BaCdOSe (P63mc)
functional: ML-HSEsol
energy of formation: -1.8 eV per atom